Values estimated by a neural network for possibly hypothetical materials (not calculations).

ML-hybrid DFT (HSE06) run on ZrCoCuGe2 [I-4m2] finished: estimated bandgap energy = 0.00 eV
ML-hybrid DFT (HSE06) run on Cs2MgI4 [I4/mmm] finished: estimated bandgap energy = 3.85 eV
ML-hybrid DFT (HSE06) run on Ca6Sb2AsP [P21/c] finished: estimated bandgap energy = 1.72 eV
ML-hybrid DFT (HSE06) run on Na6USe6 [R-3m] finished: estimated bandgap energy = 1.63 eV
ML-DD-RSH-CAM with spin-orbit coupling run on Gd4PdO7 [P-1] finished: estimated bandgap energy = 3.70 eV
ML-hybrid DFT (HSE06) run on Ba2Zr3O8 [Cmmm] finished: estimated bandgap energy = 4.51 eV
ML-DD-r2SCANH with spin-orbit coupling run on Ag3PO4 [I-42m] finished: estimated bandgap energy = 2.47 eV
ML-hybrid DFT (HSE06) run on Y10Sc3Au3Se14 [I-4m2] finished: estimated bandgap energy = 0.00 eV
ML-hybrid DFT (HSE06) run on NiAlF7 [P2_1] finished: estimated bandgap energy = 2.59 eV
ML-hybrid DFT (HSE06) run on La3Hf3Co3Te4As6 [R-3m] finished: estimated bandgap energy = 0.00 eV
ML-hybrid DFT (HSE06) run on Ca5Bi3O12 [P-62m] finished: estimated bandgap energy = 0.00 eV
ML-GW (G₀W₀@r2SCAN) run on Tl4In6Ga5P15 [Cmcm] finished: estimated bandgap energy = 1.01 eV
ML-hybrid DFT (HSE06) run on Ba2LaCuNiOsO9 [Pm] finished: estimated bandgap energy = 1.07 eV
ML-hybrid DFT (HSE06) run on C5H5BrCuIN2 [P2_1/c] finished: estimated bandgap energy = 2.35 eV
ML-hybrid DFT (HSE06) run on NaLi2SbF8 [P-1] finished: estimated bandgap energy = 6.64 eV
ML-hybrid DFT (HSE06) run on La2Au2Bi [P4/mbm] finished: estimated bandgap energy = 0.00 eV
ML-hybrid DFT (HSE06) run on LiTlMnCl4 [I-4] finished: estimated bandgap energy = 4.99 eV
ML-hybrid DFT (HSE06) run on MnRh5Ga4 [P4/mmm] finished: estimated bandgap energy = 0.00 eV
ML-hybrid DFT (HSE06) run on LiCrSnS3 [Pnma] finished: estimated bandgap energy = 1.44 eV
ML-hybrid DFT (HSE06) run on BaCu3Po4O12 [Im-3] finished: estimated bandgap energy = 2.63 eV
ML-hybrid DFT (HSE06) run on C6H4BF3N2Se [P-1] finished: estimated bandgap energy = 2.49 eV
ML-hybrid DFT (HSE06) run on Cu9Cd3SnCa3Se13 [R3] finished: estimated bandgap energy = 0.00 eV
ML-hybrid DFT (HSE06) run on BaYSbO4 [P2/m] finished: estimated bandgap energy = 2.73 eV
ML-hybrid DFT (HSE06) run on SbGaO2 [C2] finished: estimated bandgap energy = 0.00 eV
ML-hybrid DFT (HSE06) run on Na2SrCeS4 [P-1] finished: estimated bandgap energy = 2.30 eV
ML-hybrid DFT (HSE06) run on In3GaNiTe5 [C2/m] finished: estimated bandgap energy = 0.30 eV
ML-hybrid DFT (HSE06) run on AgBiO3 [Pccn] finished: estimated bandgap energy = 0.07 eV
ML-hybrid DFT (HSE06) run on CuH7C2S8NCl [P-1] finished: estimated bandgap energy = 2.25 eV
ML-HSE06 with spin-orbit coupling run on Rb2Pb2Te3 [C2/c] finished: estimated bandgap energy = 1.05 eV
ML-hybrid DFT (HSE06) run on Ba3TaCl11 [Cmc2_1] finished: estimated bandgap energy = 3.19 eV
ML-hybrid DFT (HSE06) run on La6BiAs4 [Cmcm] finished: estimated bandgap energy = 0.00 eV
ML-hybrid DFT (HSE06) run on TlSrSb3Si2O13 [P-31m] finished: estimated bandgap energy = 4.21 eV